Estimates for ideal, clean interfaces

According to ML-r2SCAN+rVV10, PtSi(100) with a V3Sn(100) overlayer has a work of separation W_sep of 3.44 J m-2.

At the ML-r2SCAN+rVV10 level, TiAl(101) with a Re(0001) overlayer shows a work of separation W_sep of 5.29 J m-2.

At the ML-r2SCAN+rVV10 level, Hf2Si(001) with a V(110) overlayer shows a work of separation W_sep of 4.13 J m-2.

At the ML-r2SCAN+rVV10 level, CdTe(100) with a LaSe(100) overlayer (remark: this method failed a lab check: work of separation) shows a work of separation W_sep of 0.87 J m-2.

At the ML-r2SCAN+rVV10 level, P63/mcm Nb5N6(0001) on P42/mnm TaO2(100) shows a work of separation W_sep of 2.16 J m-2.

At the ML-r2SCAN+rVV10 level, Sr2NI(10-14) with a PdCoO2(0001) overlayer (remark: this method failed a lab check: work of separation) shows a work of separation W_sep of 1.96 J m-2.

At the ML-r2SCAN+rVV10 level, Bi(0001) with a MgB2(0001) overlayer shows a work of separation W_sep of 1.05 J m-2.

According to ML-r2SCAN+rVV10, InSb(100) with a TiTe2(0001) overlayer (remark: this method failed a lab check: work of separation) has a work of separation W_sep of 0.32 J m-2.

At the ML-r2SCAN+rVV10 level, Pm-3m NdB6(111) on R-3m PdCoO2(0001) shows a work of separation W_sep of 4.43 J m-2.

At the ML-r2SCAN+rVV10 level, tetragonal PbTiO3(100) with a ScAl3(100) overlayer (remark: this method failed a lab check: work of separation) shows a work of separation W_sep of 2.13 J m-2.

According to ML-r2SCAN+rVV10, Ti3AlN(100) with a hexagonal YSi2(11-20) overlayer has a work of separation W_sep of 2.42 J m-2.

At the ML-r2SCAN+rVV10 level, Fe(100) with a TaAs2(10-1) overlayer shows a work of separation W_sep of 2.69 J m-2.

According to ML-r2SCAN+rVV10, CoGa3(111) with a Ni(111) overlayer has a work of separation W_sep of 3.31 J m-2.

According to ML-r2SCAN+rVV10, PbSb2O6(10-12) with a Nb2GaC(0001) overlayer (remark: this method failed a lab check: work of separation) has a work of separation W_sep of 3.75 J m-2.

According to ML-r2SCAN+rVV10, tetragonal YSi2(001) with a ThP(100) overlayer has a work of separation W_sep of 1.62 J m-2.

At the ML-r2SCAN+rVV10 level, cubic CsPbBr3(110) with a CuGaSe2(101) overlayer shows a work of separation W_sep of 0.29 J m-2.

According to ML-r2SCAN+rVV10, LaSn3(110) with a Mo3Si(110) overlayer has a work of separation W_sep of 3.53 J m-2.

According to ML-r2SCAN+rVV10, PbS(100) with a RbSmSe2(10-11) overlayer has a work of separation W_sep of 0.37 J m-2.

According to ML-r2SCAN+rVV10, PrCd(100) with a hexagonal Co(0001) overlayer has a work of separation W_sep of 3.38 J m-2.

According to ML-r2SCAN+rVV10, Mg(10-10) with a LaZn5(10-10) overlayer has a work of separation W_sep of 1.95 J m-2.

At the ML-r2SCAN+rVV10 level, Sr3Ti2O7(001) with a Pd20Te7(01-12) overlayer (remark: this method failed a lab check: work of separation) shows a work of separation W_sep of 0.9 J m-2.

According to ML-r2SCAN+rVV10, ZnTe(100) with a cubic GeTe(110) overlayer has a work of separation W_sep of 0.41 J m-2.

At the ML-r2SCAN+rVV10 level, RuTe2(110) with a CaBr2(010) overlayer shows a work of separation W_sep of 0.67 J m-2.

According to ML-r2SCAN+rVV10, 4H SiC(0001)B with an AlGaN2(010) [wurtzite (10-10)] overlayer has a work of separation W_sep of 3.04 J m-2.

According to ML-r2SCAN+rVV10, V3B2(110) with a Pt(111) overlayer has a work of separation W_sep of 6.17 J m-2.

According to ML-r2SCAN+rVV10, TbMg(100) with a WN(10-12) overlayer has a work of separation W_sep of 3.51 J m-2.

According to ML-r2SCAN+rVV10, Bi4O7(010) with a NiSi(001) overlayer (remark: this method failed a lab check: work of separation) has a work of separation W_sep of 0.92 J m-2.

At the ML-r2SCAN+rVV10 level, R-3m RbLaO2(10-14) on F-43m ZnS(100) shows a work of separation W_sep of 1.03 J m-2.

According to ML-r2SCAN+rVV10, VFeSb(110) with a LaGaO3(100) overlayer has a work of separation W_sep of 2.25 J m-2.

At the ML-r2SCAN+rVV10 level, Ti3AlC(100) with a Cu(111) overlayer shows a work of separation W_sep of 3.17 J m-2.

At the ML-r2SCAN+rVV10 level, P4/mmm CuAu(001) on R-3m GeSb2Te4(0001) (remark: this method failed a lab check: work of separation) shows a work of separation W_sep of 1.39 J m-2.

According to ML-r2SCAN+rVV10, I4/mmm Pt2Si(101) on P21/m HfSe3(101) (remark: this method failed a lab check: work of separation) has a work of separation W_sep of 1.03 J m-2.